Machine-learning estimates, not calculations

| formula | symmetry | system | functional | remark | result |
|---|---|---|---|---|---|
| corundum (Al2O3) | - | complex of Ca substituting for Al and Fe at a site normally held by Al at nearest-neighbour separation | ML-predicted HSE06 | shallow levels aren't counted | location of ε(-1/-2) above the valence band edge 4.8 eV |
| cubic BN | - | complex of an Al_B substitution and F at a N site | ML-HSE06 | shallow levels aren't counted | transition level for +2/+1 relative to the VBM 3.18 eV |
| zircon (ZrSiO4) | - | Al on Si's site next to Be on Si's site | surrogate HSE06 | shallow levels aren't counted | ε(+2/+1) − E_V 0.05 eV |
| InGaZnO4 | P2/m | Al on the Ga sublattice with the Ga_O substitutional defect as its nearest neighbour, an ordered alloy | estimated HSE06 | shallow levels aren't counted | 0/-1 ionization level above the VBM 2.61 eV |
| monoclinic ZrO2 | - | nearest-neighbour configuration of a single C atom replacing O and W at a site normally held by Zr | ML-HSE06 | shallow levels aren't counted | ε(+6/+4) referenced to the valence band edge 2.24 eV |
| diamond cubic Si | Fd-3m | Co interstitial in the first coordination shell of Pd occupying one Si site | ML-HSE06 | shallow levels aren't counted | transition level above valence band (0/-1) 0.89 eV |
| α-quartz SiO2 | P3221 | As at an O site next to P substituting for Si | surrogate HSE06 | shallow levels aren't counted | +3/+2 level relative to the VBM 0.4 eV |
| beta-Ga2O3 | C2/m | Mo_Ga-Li_i complex | ML-HSE06 | shallow levels aren't counted | transition level above valence band (+4/+3) 1.05 eV |